Machine-learning estimates, not calculations

formula; symmetry; system; theory; result
bulk hexagonal BN; -; Cu_i interstitial beside a Zn atom occupying a B site; estimated HSE06; binding energy, neutral complex from neutral partners 4.74 eV
α-Al2O3; -; extra, interstitial Mn atom next to an O atom at an interstitial site; surrogate HSE06; energy released by the reaction Mn_i(+1) + O_i(0) → Mn_i–O_i(+1) 1.46 eV
diamond cubic Si; Fd-3m; Pd on the Si site beside substitutional Al on the Si sublattice; surrogate HSE06; charge-conserving binding energy for Al_Si(-1) + Pd_Si(0) → Al_Si–Pd_Si(-1) 0.58 eV
α-quartz SiO2; P3221; Be at an interstitial site and Te on the O sublattice on neighbouring sites; ML-predicted HSE06; complex binding energy, Te_O(+1) + Be_i(+2) → Te_O–Be_i(+3) -1.12 eV
HfSiO4; I41/amd; single Mo atom replacing Si as a nearest neighbour of C at a site normally held by O; ML-predicted HSE06; reaction energy gain for C_O(-1) + Mo_Si(0) → C_O–Mo_Si(-1) 2.1 eV
SiGe, ordered as zinc blende (the real alloy is random); -; Al on Si's site next to In on Ge's site; ML-predicted HSE06; pair binding energy at total charge 0 0.03 eV
β-Si3N4; -; Li occupying one Si site paired with Re occupying one Si site at nearest-neighbour distance; estimated HSE06; stabilization energy of the pair in Li_Si(-2) + Re_Si(+1) → Li_Si–Re_Si(-1) 2.31 eV
4H-SiC; -; nearest-neighbor pair of a F interstitial and a C vacancy; ML-predicted HSE06; binding energy associated with v_C(+1) + F_i(-1) → v_C–F_i(0) 2.56 eV